Calculated results with some random noise added

Formula; Space group; System; Theory; Remark; Result
GaN; P63mc; Zr migration by the vacancy mechanism, wurtzite, on Ga's site, paired with a vacancy of Ga, charge -2; approximate r2SCAN; -; migration energy (in all three dimensions) 2.74 eV
rhombohedral LiTaO3; -; interstitial Ru atom [+2]; approximate r2SCAN; -; migration energy (in all three dimensions) 3.18 eV
CaF2; Fm-3m; interstitial S in the +2 charge state, fluorite-type; approximate r2SCAN; -; migration energy (in all three dimensions) 1.27 eV
BN; -; interstitially diffusing Co in charge state 0, hexagonal, unpaired electrons: 1; approximate HSE06; -; migration energy (within the (0 0 1) plane) 0.18 eV
TiO2; I41/amd; vacancy-mediated N diffusion, anatase, on O's site, paired with a vacancy of O, charge +1; approximate r2SCAN; The lowest form's or the saddle's largest moves, in the smaller cell and then in HSE06, add up to over 0.8 Å, so HSE06's value is less sure; migration barrier (along [0 1 0]) 1.47 eV
GeO2; P42/mnm; Zr migration by the interstitial mechanism, rutile, charge +4; approximate HSE06; In r2SCAN a form with the displaced host atom further from the guest, or the host further rearranged, lies up to 0.6 eV below the lowest compact form; migration barrier (in all three dimensions) 1.97 eV
SnO2; -; interstitial Ar atom carrying total charge 0, rutile; approximate r2SCAN; -; migration energy (along [0 0 1]) 0.59 eV
hafnon, HfSiO4; -; diffusing In interstitials in the +3 charge state; approximate r2SCAN; -; energy barrier for diffusion (excluding formation) (along [0 0 1]) 0.39 eV